Machine-learning estimates, not calculations

Calculations on the Br_O-La_Hf complex in monoclinic HfO2 with surrogate HSE06 yield a binding energy with pair and constituents neutral of 5.2 eV.
Calculations on the C_O-Na_i pair in baddeleyite (ZrO2) with estimated HSE06 yield a binding energy (positive if they attract) (C_O(-2) + Na_i(+1) → C_O–Na_i(-1)) of 0.68 eV.
With ML-HSE06, we obtain for a single F interstitial directly beside the Fe_i defect in diamond cubic Si in Fd-3m a binding energy of the complex formed via F_i(-1) + Fe_i(+1) → F_i–Fe_i(0) of 1 eV.
With ML-predicted HSE06, we obtain for Sr on the B site beside Ga substituting for B in BN in F-43m a pair binding energy (Ga_B(0) + Sr_B(+1) → Ga_B–Sr_B(+1)) of 0.46 eV.
With ML-estimated HSE06, we obtain for a complex of the B_Si substitutional defect and the Sn-on-C substitution at nearest-neighbour separation in 4H-SiC in P63mc a Fermi-level-dependent binding energy at mid-gap of 1.32 eV.
Calculations on the P_N-Sn_Ga pair in wurtzite GaN in P63mc with surrogate HSE06 yield a neutral complex dissociation energy of -0.06 eV.
With ML-HSE06, we obtain for the first-neighbour pair formed by In substituting for Sc and the Al_Sc substitutional defect in bixbyite Sc2O3 a E_B (neutral) of 0.1 eV.
Calculations on a nearest-neighbor pair of a Se_As substitution and a niobium atom occupying a gallium site in zinc-blende GaAs with surrogate HSE06 yield an equilibrium binding energy at mid-gap of 0.28 eV.
With ML-estimated HSE06, we obtain for S on O's site next to a vacancy of Si in zircon, ZrSiO4 a charge-conserving binding energy for S_O(0) + v_Si(-2) → S_O–v_Si(-2) of 3.84 eV.
With ML-estimated HSE06, we obtain for a complex of Fe on the Ga site and a Cl atom at an interstitial site in β-Ga2O3 a charge-conserving binding energy for Fe_Ga(0) + Cl_i(-1) → Fe_Ga–Cl_i(-1) of 0.52 eV.
Calculations on Y at a site normally held by Ga adjacent to one F atom in an interstitial position in zinc-blende GaSb in F-43m with estimated HSE06 yield an equilibrium binding energy at mid-gap of 0.37 eV.
With ML-estimated HSE06, we obtain for Mg on Al's site next to interstitial Mn in wurtzite AlN a binding energy (attraction positive) for Mg_Al(-1) + Mn_i(+1) → Mg_Al–Mn_i(0) of 0.93 eV.
Calculations on As on the O site next to substitutional S on the O sublattice in theta-Al2O3 with ML-estimated HSE06 yield an energy gain upon As_O(+1) + S_O(+2) → As_O–S_O(+3) of 1.4 eV.
With estimated HSE06, we obtain for the nearest-neighbour pair of a single Co atom replacing C and substitutional B on the C site in diamond a binding energy of the complex formed via B_C(-1) + Co_C(+1) → B_C–Co_C(0) of 1.72 eV.
Calculations on a nearest-neighbor pair of a K atom at an interstitial site and an Al atom occupying a Si site in sinoite (Si2N2O) with ML-predicted HSE06 yield a binding energy (positive if they attract) (Fermi level at mid-gap) of 1.01 eV.
Calculations on Cl on O's site next to Ga on In's site in c-In2O3 with ML-HSE06 yield a neutral-state association energy of 0.41 eV.